Calculated results with some random noise added

monoclinic HfO2 in P2_1/c, Ba_Hf-Mg_Hf pair by approximate HSE06 => pair binding energy (Fermi energy at the conduction band edge, > 0 is attractive) -0.45 eV
4H-SiC, C_Si-Sc_Si pair by approximate HSE06 => pair binding energy ((C_Si–Sc_Si)^-1 from C_Si^0 + Sc_Si^-1, > 0 is attractive) 0.17 eV
h-BN in P6_3/mmc, Be_B-C_N pair by approximate HSE06 => pair binding energy (neutral pair from neutral constituents, > 0 is attractive) 0.56 eV
wurtzite BeO in P63mc, F on O's site next to F on O's site by approximate HSE06 (remark: F_O–F_O(-3) may not be converged) => pair binding energy ((F_O–F_O)^-3 from F_O^-2 + F_O^-1, > 0 is attractive) 1.4 eV
cubic Y2O3 in Ia-3, Ca on Y's site next to interstitial H by approximate HSE06 => pair binding energy ((Ca_Y–H_i)^-2 from Ca_Y^-1 + H_i^-1, > 0 is attractive) 0.15 eV
alpha-quartz SiO2 in P3221, Al on Si's site next to interstitial Na by approximate HSE06 => pair binding energy (neutral pair from neutral constituents, > 0 is attractive) 7.75 eV
HfSiO4 in I41/amd, Si on Hf's site next to interstitial H by approximate HSE06 => pair binding energy ((Si_Hf–H_i)^-1 from Si_Hf^0 + H_i^-1, > 0 is attractive) 2.78 eV
zinc-blende AlAs in F-43m, Be_Al-Be_Al pair by approximate HSE06 => pair binding energy ((Be_Al–Be_Al)^0 from Be_Al^-1 + Be_Al^-1 + 2 h⁺, > 0 is attractive) 0.65 eV
bixbyite In2O3 in Ia-3, F on O's site next to Si on In's site by approximate HSE06 => pair binding energy (neutral pair from neutral constituents, > 0 is attractive) -0.02 eV
theta-Al2O3, Si_Al-Si_Al pair by approximate HSE06 => pair binding energy (neutral pair from neutral constituents, > 0 is attractive) 1.55 eV
beta-Si3N4 in P6_3/m, C_Si-O_N pair by approximate HSE06 => pair binding energy (Fermi energy at the valence band edge, > 0 is attractive) 1.24 eV
wurtzite GaN in P63mc, C on Ga's site next to Ca on Ga's site by approximate HSE06 => pair binding energy ((C_Ga–Ca_Ga)^+1 from C_Ga^+1 + Ca_Ga^0, > 0 is attractive) 2 eV